Predictions of a model fitted to DFT (not simulated directly).

Calculations on amorphous SiO₂/HfO₂ with a dipole layer of Te oxide with ML-r2SCAN meta-GGA (remark: a learned potential made the glass; this method failed a lab check; the HfO2 is largely crystalline) yield a gate threshold voltage shift of -0.913 V.